Cd₂HfSe₄ (P4₁22), neutral Hf vacancy, Hf-rich | ML-r2SCAN meta-GGA | change in net magnetisation: 0.01 μB
Sc₅As₄Se (Immm), neutral As vacancy, As-rich | ML-r2SCAN meta-GGA | change in net magnetisation: 0.01 μB
Ba₂Mo₁₅O₃₂ (R3̄), neutral Mo vacancy, Mo-rich | ML-r2SCAN meta-GGA | change in net magnetisation: -1.92 μB
Cd2SeTe (I-42d), neutral Cd vacancy, Cd-rich | ML-r2SCAN+rVV10 | change in net magnetisation: 0.00 μB
LaIrAg5 (P4/mmm), neutral Ag vacancy, Ag-rich | ML-r2SCAN meta-GGA | change in net magnetisation: 0.00 μB
TaMn₂ (P6₄22), neutral Ta vacancy, Ta-rich | ML-r2SCAN meta-GGA | change in net magnetisation: 1.06 μB
Al₃Pt₂₀B₆ (Fm3̄m), neutral B vacancy, B-rich | ML-r2SCAN meta-GGA | change in net magnetisation: 0.01 μB
Bi₁₀Mo₃O₂₄ (C2), neutral Bi vacancy, Bi-rich | ML-r2SCAN meta-GGA | change in net magnetisation: 0.97 μB